Ca5MgVN3 (Immm) was studied in ML-DFT-PBEsol, where its bulk resistivity at room temperature equals 37.9 μΩ·cm.
Tc6Sc2N (#225) was studied in ML-PBEsol+SOC, where its bulk resistivity at room temperature equals 23.4 μΩ·cm.
Within ML-PBEsol+SOC, Zr9Ti3CrS9 (#8) is found to have a bulk resistivity at room temperature of 123 μΩ·cm.
Within ML-DFT-PBEsol, GdNiGa (P-62m) is found to have a bulk resistivity at room temperature of 58 μΩ·cm.
Within ML-DFT (r2SCAN), Nb7B2 (I4/mmm) is found to have a bulk resistivity at room temperature of 43.5 μΩ·cm.
Within ML-DFT (r2SCAN), CrNi12Pt3 (#123) is found to have a bulk resistivity at room temperature of 11.7 μΩ·cm.
Within ML-DFT (r2SCAN), Al10Zn6GaIr (#194) is found to have a bulk resistivity at room temperature of 20.6 μΩ·cm.
NaGe3Sb (P-3m1) was studied in ML-DFT (r2SCAN), where its bulk resistivity at room temperature equals 69 μΩ·cm.
Within ML-DFT (r2SCAN), CsAgSn3 (#107) is found to have a bulk resistivity at room temperature of 22.9 μΩ·cm.
YbNi6Ga4 (#187) was studied in ML-DFT (r2SCAN), where its bulk resistivity at room temperature equals 22.5 μΩ·cm.
Within ML-DFT (r2SCAN), Nb2ZnC (#194) is found to have a bulk resistivity at room temperature of 54 μΩ·cm.
Ir3Pd2AgIn3 (#166) was studied in ML-DFT (r2SCAN), where its bulk resistivity at room temperature equals 15.7 μΩ·cm.
Within ML-PBEsol+SOC, Zr2CoNi6 (#12) is found to have a bulk resistivity at room temperature of 34.7 μΩ·cm.
Within ML-DFT (r2SCAN), Hf2GeO2 (#109) is found to have a bulk resistivity at room temperature of 40.4 μΩ·cm.
In6Sn (#148) was studied in ML-DFT (r2SCAN), where its bulk resistivity at room temperature equals 16.8 μΩ·cm.
AgAsSe (#62) was studied in ML-DFT (r2SCAN), where its bulk resistivity at room temperature equals 87 μΩ·cm.